Machine-learning estimates.

an ML model of a learned potential gives non-crystalline silicon magnesium oxide (Mg/(Si+Mg) = 0.37) a density of 2.5 g/cm³.
an ML model of a learned potential gives non-crystalline germanium aluminum oxide (Ge0.93Al0.07O1.965) a density of 3.1 g/cm³.